Calculated results with some random noise added

According to approximate HSE06, an extra, interstitial Li atom beside a S atom occupying an O site in monoclinic HfO2 in P21/c (remark: S_O–Li_i(+5) may not be converged; a level of S_O–Li_i may be missing) has a fixed-charge binding energy for S_O(+4) + Li_i(+1) → S_O–Li_i(+5) of -0.67 eV.